ML-r2SCAN + SOC predicts that IrSbS4 in I4_1/a has a k-linear spin-splitting coefficient of the valence band of 0.0000 eV Å.

ML-r2SCAN + SOC predicts that AgLaW2O8 in P2/c has a k-linear spin-splitting coefficient of the valence band of 0.0000 eV Å.

ML-r2SCAN + SOC gives Li4CuI2Br in P2/m a k-linear spin-splitting coefficient of the valence band of 0.0000 eV Å.

ML-r2SCAN + SOC predicts that C10H24Cl3HgN in P-1 has a k-linear spin-splitting coefficient of the valence band of 0.0000 eV Å.

ML-r2SCAN + SOC predicts that Sr3CaTi4O12 in Pm has a k-linear spin-splitting coefficient of the valence band of 0.0701 eV Å.

ML-r2SCAN + SOC gives CsAg2BrF2 in P2_1/c a k-linear spin-splitting coefficient of the valence band of 0.0000 eV Å.

ML-r2SCAN + SOC gives SrHgGeSe4 in Ama2 a k-linear spin-splitting coefficient of the valence band of 0.1036 eV Å.

ML-r2SCAN + SOC predicts that Lu3Bi(BO3)4 in R3 has a k-linear spin-splitting coefficient of the valence band of 0.0876 eV Å.

ML-r2SCAN + SOC gives Sr3Zr2Se7 in I4/mmm a k-linear spin-splitting coefficient of the valence band of 0.0000 eV Å.

ML-r2SCAN + SOC gives LiTlZnTe2 in C2/m a k-linear spin-splitting coefficient of the valence band of 0.0000 eV Å.

ML-r2SCAN + SOC predicts that K2PbSe2 in P2_1/c has a k-linear spin-splitting coefficient of the valence band of 0.0000 eV Å.

ML-r2SCAN + SOC gives Li2BeGeSe4 in I-4 a k-linear spin-splitting coefficient of the valence band of 0.1486 eV Å.

ML-r2SCAN + SOC gives C12H6N18ORb2 in Fdd2 a k-linear spin-splitting coefficient of the valence band of 0.0245 eV Å.

ML-r2SCAN + SOC gives Na3As (trisodium arsenide) in P6_3/mmc a k-linear spin-splitting coefficient of the valence band of 0.0000 eV Å.

ML-r2SCAN + SOC gives FBr4 in C2/m a k-linear spin-splitting coefficient of the valence band of 0.0000 eV Å.

ML-r2SCAN + SOC gives Cr2H21C26N7O6 in Cm a k-linear spin-splitting coefficient of the valence band of 0.0477 eV Å.

ML-r2SCAN + SOC gives Mg2In2Te3O11 in C2/m a k-linear spin-splitting coefficient of the valence band of 0.0000 eV Å.

ML-r2SCAN + SOC predicts that K3AlO3 in C2/m has a k-linear spin-splitting coefficient of the valence band of 0.0000 eV Å.

ML-r2SCAN + SOC predicts that C36H28N2NiO2 in P-1 has a k-linear spin-splitting coefficient of the valence band of 0.0000 eV Å.

ML-r2SCAN + SOC gives Nb2KrF12 in Cmc2_1 a k-linear spin-splitting coefficient of the valence band of 0.0757 eV Å.

ML-r2SCAN + SOC gives Sr2Si2As3 in C2/m a k-linear spin-splitting coefficient of the valence band of 0.0000 eV Å.

ML-r2SCAN + SOC gives C12H10HgS2 in P2_1/c a k-linear spin-splitting coefficient of the valence band of 0.0000 eV Å.

ML-r2SCAN + SOC predicts that NASICON-type SrTi4(PO4)6 has a k-linear spin-splitting coefficient of the valence band of 0.0000 eV Å.

ML-r2SCAN + SOC predicts that V3PdI3Br4 in P3m1 has a k-linear spin-splitting coefficient of the valence band of 0.1310 eV Å.

ML-r2SCAN + SOC gives RbAgMgSe2 in Cmme a k-linear spin-splitting coefficient of the valence band of 0.0000 eV Å.

ML-r2SCAN + SOC gives CsSmO2 in C2/c a k-linear spin-splitting coefficient of the valence band of 0.0000 eV Å.

ML-r2SCAN + SOC predicts that OsSbSe in Pbca has a k-linear spin-splitting coefficient of the valence band of 0.0000 eV Å.

ML-r2SCAN + SOC gives C9H7NO4Hg in C2/c a k-linear spin-splitting coefficient of the valence band of 0.0000 eV Å.

ML-r2SCAN + SOC gives CsAuSe2 in Pmmm a k-linear spin-splitting coefficient of the valence band of 0.0000 eV Å.

ML-r2SCAN + SOC gives C17H15KF2N2O2 in P-1 a k-linear spin-splitting coefficient of the valence band of 0.0000 eV Å.

ML-r2SCAN + SOC gives Se14H8O4 in P2_1/c a k-linear spin-splitting coefficient of the valence band of 0.0000 eV Å.

ML-r2SCAN + SOC predicts that LuTeBr in Pmmn has a k-linear spin-splitting coefficient of the valence band of 0.0000 eV Å.